Crystal  Symmetry  Theory  Interband part of Im ε(ω) at a photon energy of 2 eV
LaY2P3  I4mm  ML-DFT-r2SCAN  8.9
monoclinic Ca₁₀Mg₂Ti₅Al₅Zn₂  C2/m, No. 12  ML-DFT-r2SCAN  16.0
trigonal WPt₃  P-3m1, No. 164  ML-DFT-r2SCAN  30.2
monoclinic Ca₂Co₆SnSi  C2/m, No. 12  ML-DFT-r2SCAN  19.1
LaRuSi  P21/c  ML-DFT-r2SCAN  18.4
Y4C2S  R-3m  ML-DFT-r2SCAN  8.3
tetragonal Ti₄Al₃V₆Ga₂Fe₅  P4/mmm, No. 123  ML-DFT-r2SCAN  27.9
orthorhombic Hf₂Ni₅Ir  Pbam, No. 55  ML-DFT-r2SCAN  36.8